Machine-learning estimates, not calculations

compound; symmetry; system; functional; result
monoclinic ZrO2; P2_1/c; Li-Sr pair (Li_Zr–Sr_Zr); ML-estimated DFT-HSE06; association energy for Fermi energy at the conduction band edge (> 0 is attractive) -0.73 eV
3C-GaP; -; Nb-O pair (Nb_Ga–O_P); surrogate DFT-HSE06; association energy for Fermi energy at mid-gap (> 0 is attractive) 0.9 eV